YSb(100) (Fm-3m)/PbS(100) (Fm-3m) was studied in ML-r2SCAN+rVV10 with HSE06 band edges (remark: this method failed a lab check), where its electron barrier equals -0.18 eV.
Within ML-r2SCAN+rVV10 with HSE06 band edges, Fm-3m NiSi2(111) on F-43m GaSb(111)B, fit 2 (remark: this method failed a lab check) is found to have an electron barrier of 0.61 eV.
Within ML-r2SCAN+rVV10 with HSE06 band edges, Al(110) (Fm-3m)/CaO(100) (Fm-3m), coincidence cell 2 (remark: this method failed a lab check) is found to have an electron barrier of 1.37 eV.
Within ML-r2SCAN+rVV10 with HSE06 band edges, VIr3(100) (Pm-3m)/CuGaO2(01-12) (R-3m) (remark: this method failed a lab check) is found to have an electron barrier of 0.97 eV.
Within ML-r2SCAN+rVV10 with HSE06 band edges, TaSb2(001) (C2/m)/KAs(001) (P2_12_12_1) (remark: this method failed a lab check) is found to have an electron barrier of 0.74 eV.
P63/mmc Ti(10-10) on Fm-3m CaF2(110) was studied in ML-r2SCAN+rVV10 with HSE06 band edges (remark: this method failed a lab check), where its electron barrier equals 2.10 eV.
Im-3m Fe(111) on I41/amd LuVO4(110) was studied in ML-r2SCAN+rVV10 with HSE06 band edges (remark: this method failed a lab check), where its electron barrier equals 0.50 eV.
Within ML-r2SCAN+rVV10 with HSE06 band edges, ZrMo2(110) (Fd-3m)/B6O(10-11) (R-3m) (remark: this method failed a lab check) is found to have an electron barrier of 0.90 eV.
Within ML-r2SCAN+rVV10 with HSE06 band edges, Cr(110) (Im-3m)/LaN(100) (Fm-3m) (remark: this method failed a lab check) is found to have an electron barrier of -0.42 eV.
FePt(001) (P4/mmm)/Ca3PN(100) (Pm-3m) was studied in ML-r2SCAN+rVV10 with HSE06 band edges (remark: this method failed a lab check), where its electron barrier equals 1.23 eV.
Within ML-r2SCAN+rVV10 with HSE06 band edges, TiGe2(111) (Fddd)/TiS2(0001) (P-3m1) (remark: this method failed a lab check) is found to have an electron barrier of 0.25 eV.
Within ML-r2SCAN+rVV10 with HSE06 band edges, TiAl(110) (P4/mmm)/AlInP2(001) (P-4m2) [zincblende (100)] (remark: this method failed a lab check) is found to have an electron barrier of 1.12 eV.
NbB(010) (Cmcm)/LaAlO3(0001) (R-3c) was studied in ML-r2SCAN+rVV10 with HSE06 band edges (remark: this method failed a lab check), where its electron barrier equals 1.05 eV.
Immm Nb3B4(001) on P63/mmc InGaO3(0001) was studied in ML-r2SCAN+rVV10 with HSE06 band edges (remark: this method failed a lab check), where its electron barrier equals -0.18 eV.
I4/mcm Fe2B(001) on P4/nmm LiOH(001) was studied in ML-r2SCAN+rVV10 with HSE06 band edges (remark: this method failed a lab check), where its electron barrier equals 2.52 eV.
CuAl(001) (C2/m)/ZrOS(110) (P2_13) was studied in ML-r2SCAN+rVV10 with HSE06 band edges (remark: this method failed a lab check), where its electron barrier equals 0.75 eV.